Estimated by a model fitted to DFT

Formula  System  Functional  Remark  Result
baddeleyite-type HfO2  Cr_i interstitial beside Ca at a Hf site  ML-predicted HSE06  shallow levels aren't counted  location of ε(+2/+1) above the valence band edge 1.63 eV
4H-SiC  1NN complex of one F atom in place of a host C atom with the Br-on-Si substitution  ML-predicted HSE06  -  complex binding energy for total charge -1 3.11 eV